ML-r2SCAN+rVV10 with HSE06 band edges gives the ZrO2(001) (baddeleyite type)–Rh(111) interface an electron barrier of 1.75 eV. ML-r2SCAN+rVV10 with HSE06 band edges gives the antifluorite-structured Na2O(111)–Au(001) interface an electron barrier of 2.60 eV.